Rough figures, taken from calculations and perturbed at random

With approximate r2SCAN meta-GGA, we obtain for V(Ag)-mediated Sn(Ag) diffusion in fcc silver [Fm-3m, no. 225] a migration barrier in all three dimensions of 0.79 eV.